# Approximate values from a learned model (not simulated directly)

compound & symmetry & case & theory & remark & result \\
\hline
CsGaTi$_2$O$_6$ & No. 14 & - & ML-r2SCAN+rVV10 & - & compression modulus 52 GPa \\
Cr & Im-3m & dilute Mn solute & ML-DFT-r2SCAN & - & heat of solution ΔH$_{sol}$ from the pure element 0.26 eV \\
SrYIn$_2$ & No. 123 & - & ML-DFT-r2SCAN & - & compression modulus 43.8 GPa \\
SnSiS$_3$ & No. 14 & - & ML-DFT-r2SCAN & - & ε$_∞$ 6.42 \\
Ac$_2$Tm$_4$Hf$_4$Ir$_2$O$_{21}$ & No. 227 & - & ML-HSEsol & - & ε(0) 21.3 \\
glassy Ti$_{0.92}$P$_{0.08}$O$_{2.04}$ & - & - & ML-r2SCAN+rVV10 & a learned potential made the glass & E-modulus 112 GPa \\
ScCrCl6 & P-31c & - & ML-r2SCAN+U+rVV10 & - & effective mass of holes 6.9 m0 \\
Li$_2$Zn$_2$AsP & No. 5 & temperature: 300 & ML-DFT-r2SCAN & - & κ$_L$ (avg., isotopically pure, 300 K, r2SCAN-BTE) 3.4 W/(m K) \\